Surrogate-model predictions

* NiS(11-20) (R3m) on Mo₂GaC(10-12) (P6₃/mmc): surrogate r²SCAN+rVV10 work of separation 2.03 J m-2